Task: estimate the ML-r²SCAN with HSE06 band edges result for LuB2 on O-terminated diamond(001) (remark: this method failed a lab check).
Answer: electron barrier 3.64 eV